Surrogate-model predictions

| Formula | Symmetry | Case | Method | Remark | Result |
|---|---|---|---|---|---|
| monoclinic HfO2 | - | Lu-K pair (Lu_Hf–K_i) | surrogate HSE | shallow levels aren't counted | transition level below conduction band (0/-2) 0.01 eV |
| HfSiO4 | I41/amd | Mn on Hf's site next to interstitial H | ML-predicted HSE | shallow levels aren't counted | transition level above valence band (+2/+1) 0.71 eV |
| wurtzite AlN | P63mc | Be on Al's site next to Se on N's site | ML-predicted HSE | - | binding energy (positive if they attract) (Be_Al(0) + Se_N(+1) + h⁺ → Be_Al–Se_N(+2)) 1.92 eV |
| beta-Ga2O3 | C2/m | F on O's site next to interstitial Ga | surrogate HSE | - | binding energy (positive if they attract) (F_O(+1) + Ga_i(+3) → F_O–Ga_i(+4)) -1.16 eV |
| h-BN | - | F-vacancy pair (F_N–v_B) | ML-estimated HSE | shallow levels aren't counted | transition level below conduction band (0/-1) 3.02 eV |
| rutile (TiO2) | - | N-Co pair (N_O–Co_i) | ML-estimated HSE | shallow levels aren't counted | transition level above valence band (+7/+6) 1.34 eV |
| ZnO | - | Li-N pair (Li_Zn–N_i) | ML-HSE | shallow levels aren't counted | transition level above valence band (+1/0) 1.11 eV |
| MgO | - | F-C pair (F_O–C_i) | surrogate HSE | shallow levels aren't counted | transition level below conduction band (0/-1) 2.08 eV |
| 2H-WS2 | P6_3/mmc | C-Ga pair (C_S–Ga_W) | estimated HSE | - | binding energy (positive if they attract) (Fermi level at the valence band's top) 0.21 eV |
| Si | - | Co-Cu pair (Co_i–Cu_i) | ML-estimated HSE | - | binding energy (positive if they attract) (Fermi level at the valence band's top) -0.18 eV |
| Si2N2O | Cmc2_1 | N-S pair (N_O–S_N) | ML-estimated HSE | - | binding energy (positive if they attract) (Fermi level at mid-gap) 0.83 eV |
| bixbyite In2O3 | Ia-3 | Cd on In's site next to Hf on In's site | ML-predicted HSE | shallow levels aren't counted | transition level above valence band (+1/0) 0.41 eV |
| ZnTe | - | interstitial As (As_i) diffusion, triply positive | estimated r²SCAN | - | migration barrier 1.06 eV |
| 4H-SiC | P6_3mc | Cl-vacancy pair (Cl_Si–v_Si) | ML-predicted HSE | shallow levels aren't counted | transition level above valence band (-2/-3) 3.08 eV |
| cassiterite (SnO2) | - | Cu-Ga pair (Cu_Sn–Ga_O) | estimated HSE | - | binding energy (positive if they attract) (Cu_Sn(-1) + Ga_O(+3) → Cu_Sn–Ga_O(+2)) 4.87 eV |
| theta-Al2O3 | C2/m | La on Al's site next to interstitial Mn | estimated HSE | - | binding energy (positive if they attract) (La_Al(0) + Mn_i(0) → La_Al–Mn_i(0)) 0.26 eV |
| GaP | - | Mg-F pair (Mg_Ga–F_i) | surrogate HSE | shallow levels aren't counted | transition level above valence band (0/-2) 0.86 eV |
| cubic Sc2O3 | Ia-3 | Cl-Li pair (Cl_i–Li_i) | ML-HSE | - | binding energy (positive if they attract) (Cl_i(0) + Li_i(+1) → Cl_i–Li_i(+1)) 0.25 eV |
| CaF2 | Fm-3m | interstitial Mo (Mo_i) diffusion, fluorite-type, singly positive | ML-r²SCAN | - | migration barrier 1.8 eV |
| GeO2 | P4_2/mnm | O-vacancy-assisted migration of O-site S, rutile, doubly positive | ML-predicted HSE | - | migration barrier 2.57 eV |
| ordered Hf0.5Zr0.5O2 | Pc | F-Fe pair (F_i–Fe_i), alloy in an ordered configuration | estimated HSE | shallow levels aren't counted | transition level above valence band (+3/+2) 1 eV |
| GaN | - | Be-F pair (Be_i–F_i) | ML-HSE | - | binding energy (positive if they attract) (Be_i(+2) + F_i(-1) → Be_i–F_i(+1)) 1.62 eV |
| CuAu-I ordered In0.5Ga0.5As | P-4m2 | Li-Nb pair (Li_In–Nb_Ga), alloy in an ordered configuration | ML-estimated HSE | - | binding energy (positive if they attract) (between neutral defects) 1.6 eV |
| ceria (CeO2) | - | Al-Sc pair (Al_Ce–Sc_Ce) | surrogate HSE | shallow levels aren't counted | transition level above valence band (0/-2) 1.22 eV |